Estimates, from a fitted model

For each compound: ML-estimated forbidden gap [eV]; ML-estimated electronic dielectric constant
MnS0.16Se1.84O6: 3.07 3.75
RbSmSiTe4: 1.49 6.8
Rb3Sr2La4NbSe12: 1.94 5.7
SnTlS2: 1.52 8.9
Li2Si(OH)6: 7.02 2.24
Na2SrSiSe4 (space group I-42m): 3.35 4.72
Ba2HoYTe5: 1.30 7.1
Y3SbO3: 1.00 7.8